| Compound | Symmetry | Theory | Enthalpy of formation [eV/atom] |
|---|---|---|---|
| La6Y5Al3Si2C3 | P2/c, No. 13 | ML-r²SCAN | -0.49 |
| Tl3Bi15SbAsSe28 | P21/c, No. 14 | ML-r2SCAN+rVV10 | -0.36 |
| NaLiTiF6 | P-31c, No. 163 | ML-r²SCAN | -3.52 |
| Mn6Nb9Te3O14 | I422, No. 97 | ML-r2SCAN+D4 | -2.00 |